Estimates, from a fitted model

# ML-estimated elastic constant c11 [GPa]
Cu0.92Pd0.08 = 190
Ce0.05Gd0.95 = 65
KFe0.02Zn0.98F3 = 134
SrBrCl = 62
TaNbO = 434
Cs2NaAuCl6 = 26.1
SrNi2 = 116
SnFeF3.76Cl0.24 = 84
TiCrBi3O8 = 140
Gd4Ge2S3O7 = 176
VGaNi [P63/mmc] = 245